Q: What does ML-r2SCAN+rVV10 with HSE06 band edges give for TiN(001) on GaPO4(01−12) (berlinite structure)?
A: The electron injection barrier is 1.82 eV.

Task: estimate the ML-DFT-r2SCAN result for amorphous Pr54Si23Ti23 oxide (remark: a learned potential made the glass).
Answer: estimated band gap (tail states included) 3.66 eV

Task: estimate the ML-DFT-r2SCAN result for bromine in hexagonal close-packed cobalt at 600 K.
Answer: grain-boundary segregation free energy ΔG_seg -1.11 eV

Q: What does ML-r2SCAN+rVV10 give for Fr₃Rb₉Cu₆Se₂S₁₀ (P-1)?
A: The conduction-band effective mass is 4.4 m₀.

Q: What does ML-r2SCAN+rVV10 give for the (100) surface of Cd2GeSe4 (I-4)?
A: The ionization potential is 5.91 eV.

Task: estimate the ML-r2SCAN with HSE06's shift result for non-crystalline arsenic-antimony-tellurium (26 at.% As, 32 at.% Sb and 42 at.% Te) (remark: a learned potential made the glass; this method failed a lab check).
Answer: estimated band gap energy by the Tauc method 0.56 eV

Task: estimate the ML-DFT-r2SCAN result for Sr₃₂RhSn₁₆ (Im-3m).
Answer: ΔE_f -0.67 eV atom⁻¹

Task: estimate the ML-DFT-r2SCAN result for the Ti₃NbGe₂ (111) surface (Amm2).
Answer: vacuum work function 4.06 eV